Values estimated by a neural network for real and hypothetical materials (not simulated directly)

| compound | symmetry | method | result |
|---|---|---|---|
| Li₂LaMg₅ | I4/mmm | ML-r2SCAN meta-GGA | elastic stiffness C13 25 GPa |
| AgPb₆F₅ | Cmcm | ML-r2SCAN+rVV10 | vibrational free energy at 600 K -231 meV per atom |